Surrogate-model predictions

According to ML-predicted HSE06, a single Lu atom replacing Hf paired with a single As atom replacing Hf at nearest-neighbour distance in m-HfO2 (remark: shallow levels aren't counted) has a thermodynamic charge transition level (+1/0) from the valence band of 0.47 eV.